| Crystal | Functional | Remark | Φ$_{Bn}$ [eV] |
|---|---|---|---|
| P63/mmc TaS2(0001) on Pnma Ca2Ge(100) | ML-r²SCAN+rVV10 with HSE06 band edges | this method failed a lab check | 0.7 |